Rough figures, taken from calculations and perturbed at random.

Note that the approximate HSE06 (0/+) donor level below the conduction band for interstitial F next to interstitial F in bixbyite In2O3 (Ia-3) (remark: F_i–F_i(+1) can rearrange into a lower defect; F_i–F_i(0) can rearrange into a lower defect; F_i–F_i can rearrange into a lower defect) is 2.59 eV.
This section concerns As for Si in plane 1 (site 1, with 3 Ge and 1 Si as neighbours) at a contact of amorphous Ti0.50(Si,Ge)0.50 on Si0.5Ge0.5, sample 15, whose change in electron barrier height (ΔΦ$_{B}$,n) in approximate r²SCAN (Ansatz, on VASP's structure) is -0.33 eV.
The approximate r²SCAN+rVV10 with HSE06 band edges value of the valence band discontinuity ΔE$_{v}$ (positive if higher in the film) for the orthorhombic AlGaN$_{2}$(100) [wurtzite (11-20)]/orthorhombic AlInN$_{2}$(010) [wurtzite (10-10)] interface is -0.15 eV.
The entry for Mo hopping between interstitial positions in Si (neutral) (remark: At the highest saddle the closed shell isn't the lowest electronic state; If the spin changes on the way, to 2 unpaired electrons, the barrier in r2SCAN could be as low as 2.26 eV; If the spin changes on the way, to 2 unpaired electrons, the barrier in HSE06 could be as low as 2.20 eV; If the spin changes on the way, to 4 unpaired electrons, the barrier in r2SCAN in the smaller cell could be as low as 2.32 eV) records the approximate r²SCAN 3D migration barrier as about 2.95 eV.
The dopant energy on the Si lattice site in the third Si atomic layer from the interface, relative to the primary interface site for GaP on Si(001) with B incorporated on Si sites at the interface (incorporated dose: 1.69x10^14 at/cm2), according to approximate r²SCAN, is 0.13 eV.
Next is crystalline Ti$_{3}$YN$_{4}$/a-HfO$_{2}$, with 7 O/nm² at the interface (remark: a learned potential made the glass), where approximate r²SCAN puts the ideal work of separation with unrelaxed surfaces at 3.89 J/m2.
